Estimated by a model fitted to DFT

* ferroelectric orthorhombic HfO2, P_Hf substitution next to a Hf_i interstitial: ML-predicted HSE06 (remark: shallow levels aren't counted) ε(+5/+3) above the valence band maximum 2.97 eV